Neural-network predictions for possibly hypothetical materials.

Calculations on substitutional Si on the Ga site (Si_Ga) in As1 Ga1 in F-43m (at the defect's most favorable μ limit) with ML-r²SCAN with HSE06 band edges (remark: further charges may be stable) yield a formation energy ΔEf with the Fermi level at the center of the bandgap of 0.34 eV.
With ML-r²SCAN+rVV10, we obtain for amorphous Sc-Hf-Al-O-N (cation ratio Sc:Hf:Al = 42:37:21, N/(N+O) = 0.28) (remark: a learned potential made the glass) a modulus of elasticity in tension of 153 GPa.
Calculations on Np5 Pt5 S2 in C2/m with ML-r²SCAN yield a ħω_p of 1.70 eV.
With ML-r²SCAN, we obtain for a RuW/amorphous HfSiO4 gate stack (remark: a learned potential made the glass) an unrelaxed work of separation of 1.39 J/m².
With ML-r²SCAN, we obtain for Be2 O10 P3 Rb1 in P-1 a bulk modulus of 38.2 GPa.
With ML-r²SCAN+rVV10, we obtain for Al2 Be1 N4 Sn2 in P21 a bulk modulus of 114 GPa.
Calculations on the In0.5625Al0.1875Ga0.25As/Al0.75Ga0.25As heterojunction, pseudomorphic on In0.125Ga0.875As(001) with ML-HSE06+SOC (remark: this method failed a lab check) yield a barrier height for electrons going from In0.5625Al0.1875Ga0.25As to Al0.75Ga0.25As of 0.53 eV.
Calculations on the (001) surface of NaMgN in Pnma with ML-r²SCAN yield an ionization energy of 2.16 eV.
With ML-r²SCAN, we obtain for Ba2 Hf1 O6 Th1 in I4/m an electronic contribution to the dielectric constant of 4.23.
With ML-r²SCAN with HSE06 band edges, we obtain for a ScNiSi/In2AsP(110) Schottky junction (remark: this method failed a lab check) an n-type Schottky barrier height of -0.20 eV.
With ML-r²SCAN+rVV10 with HSE06 band edges, we obtain for BaTiO3(100) [P4mm] with a ZnF2(100) [P42/mnm] overlayer, coincidence cell 3 a barrier height for holes going from ZnF2 to BaTiO3 of -2.04 eV.
Calculations on Ba3CaTi4SiO14 in Cmm2 with ML-r²SCAN (remark: without LO-TO splitting) yield a maximum zone-center phonon frequency (no LO-TO splitting) of 961 1/cm.
Calculations on an O interstitial (O_i) in B3 Ga4 Lu3 O15 in P-3m1 with ML-HSE (remark: further charges may be stable) yield a (1+/0) defect level above the top of the valence band of 1.04 eV.
Calculations on ScN(100) [Fm-3m] covered by NbP(001) [I41md] with ML-r²SCAN+rVV10 (remark: this method failed a lab check) yield a work of separation (WoS) of 2.49 J/m².
Calculations on Na2Y2ZrSe6 in P-1 with ML-r²SCAN+rVV10 yield an enthalpy of formation of -1.85 eV/atom.
With ML-r²SCAN+rVV10, we obtain for the (20-21) facet of Al1 Br3 I4 Tl4 in P63 a surface energy of 0.18 J/m².